Crystal & Space group & Method & Result \\
\hline
SrGdTe2F & P4/nmm & ML-r2SCAN & effective hole mass 0.7 m_0 \\
Ge6H25C26N5 & P21/m & ML-r²SCAN+rVV10 & effective hole mass 2.9 m_0 \\
AgKCsBr$_{3}$ & P2$_{1}$/m & ML-r²SCAN+rVV10 & effective hole mass 4 m_0 \\
C$_{2}$H$_{5}$HfO$_{4}$P & P2$_{1}$/c & ML-r²SCAN+rVV10 & effective hole mass 5 m_0 \\
PbSeO$_{4}$F$_{2}$ & P2$_{1}$/c & ML-r²SCAN+rVV10, averaged at 300 K & mean hole effective mass m$_{h}$* 7 m_0 \\
Ti$_{3}$Sc$_{2}$N$_{6}$ & Imma & ML-r2SCAN & effective hole mass 0.5 m_0 \\
RuCoSr$_{3}$O$_{6}$ & C2/c & ML-r²SCAN+U & effective hole mass 6 m_0 \\
Y$_{2}$SeS$_{2}$ & P$\bar{3}$m1 & ML-r²SCAN+rVV10 & effective hole mass 0.7 m_0 \\
Co$_{8}$Sr$_{4}$S$_{5}$F$_{19}$ & P2$_{1}$ & ML-r²SCAN+U & effective hole mass 13 m_0 \\
InLiSb$_{2}$Se$_{6}$ & C2 & ML-r²SCAN+rVV10 & effective hole mass 0.7 m_0 \\
Ni$_{3}$Lu$_{3}$K$_{3}$Ge$_{2}$Se$_{13}$ & P2$_{1}$/m & ML-r²SCAN+rVV10 & effective hole mass 2.2 m_0 \\
Zn3In2S6 & R3 & ML-r²SCAN+rVV10 & effective hole mass 1.1 m_0 \\
Ag$_{2}$Se$_{2}$O$_{5}$ & C2 & ML-r2SCAN & effective hole mass 2.9 m_0 \\
NiBi$_{4}$S$_{7}$ & C2/m & ML-r2SCAN & effective hole mass 1.2 m_0 \\
BaGa(BO3)F2 & P63/m & ML-r2SCAN & effective hole mass 7 m_0 \\
PuCo$_{2}$Br$_{8}$ & C2/m & ML-r²SCAN+rVV10 & effective hole mass 4 m_0 \\
AlZnNa$_{2}$F$_{7}$ weberite & - & ML-r2SCAN & effective hole mass 2.7 m_0 \\
Pt$_{2}$Sn$_{2}$Ra$_{3}$BaO$_{12}$ & P4/nmm & ML-r2SCAN & effective hole mass 2.9 m_0 \\
HgTl$_{2}$SiS$_{4}$ & I$\bar{4}$2m & ML-r²SCAN+rVV10 & effective hole mass 0.7 m_0 \\
Ca$_{4}$OTe$_{3}$ & Pmn2$_{1}$ & ML-r2SCAN & effective hole mass 1.0 m_0 \\
chkalovite (BeNa$_{2}$Si$_{2}$O$_{6}$) & - & ML-r2SCAN & effective hole mass 8 m_0 \\
Tl$_{3}$K$_{2}$RbI$_{6}$ & R$\bar{3}$m & ML-r²SCAN+rVV10 & effective hole mass 1.7 m_0 \\
Gd2Sn2S7 & Pmm2 & ML-r2SCAN & effective hole mass 1.1 m_0 \\
TcTaCaO$_{6}$ & I4$_{1}$22 & ML-r²SCAN+U & effective hole mass 4 m_0 \\
Ga$_{8}$InAg$_{3}$Se$_{14}$ & Fmm2 & ML-r²SCAN+rVV10 & effective hole mass 1.7 m_0 \\
C$_{16}$H$_{20}$N$_{2}$O$_{6}$ & P$\bar{1}$ & ML-r²SCAN+rVV10 & effective hole mass 8 m_0 \\
NbCe$_{7}$SeI$_{14}$F$_{16}$ & Cm & ML-r²SCAN+rVV10 & effective hole mass 2.6 m_0 \\
Sn$_{4}$Co$_{9}$Ga$_{9}$K$_{2}$O$_{32}$ & R$\bar{3}$m & ML-r2SCAN & effective hole mass 11 m_0 \\
Ta$_{2}$ZnAs$_{3}$RuO$_{15}$ & P$\bar{1}$ & ML-r2SCAN & effective hole mass 14 m_0 \\
RbKC$_{12}$O$_{2}$F$_{10}$ & P$\bar{1}$ & ML-r²SCAN+rVV10 & effective hole mass 9 m_0 \\
PtRb$_{2}$Te$_{3}$O$_{12}$ & R$\bar{3}$m & ML-r2SCAN & effective hole mass 3 m_0 \\
AlNiO$_{4}$ & Imma & ML-r²SCAN+U & effective hole mass 1.9 m_0 \\